TiB<sub>2</sub>/ZnSe(001) / ML-r²SCAN / interfacial energy σ 1.81 J/m²
La<sub>0.35</sub>Hf<sub>0.29</sub>Si<sub>0.26</sub>Nb<sub>0.1</sub>O<sub>x</sub> glass / ML-r²SCAN (remark: a learned potential made the glass) / static relative permittivity 16.7
Sb2Pb2O5 (R-3m) / ML-r²SCAN+rVV10 / E<sub>form</sub> -1.29 eV per atom
hexagonal CaY<sub>2</sub>Cu<sub>15</sub> (P6/mmm) / ML-r²SCAN / E<sub>form</sub> -0.14 eV per atom
Mg2TeSe (I-42d), (101) surface, from the bulk band edges / ML-HSE06 / ionization potential 6.58 eV
HgInGaAs2S (Cm) / ML-r²SCAN / predicted band-gap energy 0.24 eV
Ga–Ge–Se–S glass (16 at.% Ga, 23 at.% Ge, 9 at.% Se and 52 at.% S) / ML-r²SCAN+D3 (remark: a learned potential made the glass) / formation energy -0.43 eV per atom
Ti<sub>3</sub>SiC<sub>2</sub>(0001) covered by TiSi(210) / ML-r²SCAN+rVV10 (remark: this method failed a lab check) / separation work 3.91 J/m²